Machine-learning estimates, not calculations

surrogate r2SCAN+rVV10 predicts that cubic SrMg(111)/cubic Pd(111) has a work of separation of 3.38 J/m². surrogate r2SCAN+rVV10 predicts that cubic BaMoO3(100)/tetragonal WSi2(001) has a work of separation of 2.19 J/m². surrogate r2SCAN+rVV10 predicts that tetragonal Nb4N5(100)/hexagonal LiPd(10-11) has a work of separation of 1.96 J/m². surrogate r2SCAN+rVV10 predicts that tetragonal CuBS2(101)/monoclinic BiVO4(010) has a work of separation of 0.73 J/m². surrogate r2SCAN+rVV10 predicts that Pbca HfO2(011) on Cmc21 Si2N2O(100) has a work of separation of 3.06 J/m². surrogate r2SCAN+rVV10 gives cubic RhSi(110)/hexagonal Tm(0001) a work of separation of 3.77 J/m². surrogate r2SCAN+rVV10 predicts that Fm-3m YSe(100) on P-3m1 Ti2O(01-11) has a work of separation of 1.36 J/m². surrogate r2SCAN+rVV10 gives cubic Cu(100)/cubic CsPbBr3(110) (remark: this method failed a lab check: work of separation) a work of separation of 0.65 J/m². surrogate r2SCAN+rVV10 predicts that cubic ZnTe(110)/tetragonal AgAlS2(101) has a work of separation of 0.61 J/m². surrogate r2SCAN+rVV10 predicts that cubic Ag(100)/cubic Pt(111) has a work of separation of 3.15 J/m². surrogate r2SCAN+rVV10 predicts that cubic Ta(111)/orthorhombic Cr3C(010) has a work of separation of 5.85 J/m². surrogate r2SCAN+rVV10 predicts that hexagonal AuSn(0001)/monoclinic TaSb2(20-1) has a work of separation of 1.52 J/m². surrogate r2SCAN+rVV10 predicts that tetragonal SmSF(001)/tetragonal ZrO2(001) has a work of separation of 0.9 J/m². surrogate r2SCAN+rVV10 predicts that hexagonal MnAs(10-10)/cubic HgF2(110) (remark: this method failed a lab check: work of separation) has a work of separation of 2.19 J/m². surrogate r2SCAN+rVV10 gives hexagonal TaSi2(0001)/trigonal SiO2(10-10) (remark: this method failed a lab check: work of separation) a work of separation of 2.66 J/m². surrogate r2SCAN+rVV10 gives cubic Ag(100)/cubic Li3NbO4(100) (remark: this method failed a lab check: work of separation) a work of separation of 0.77 J/m².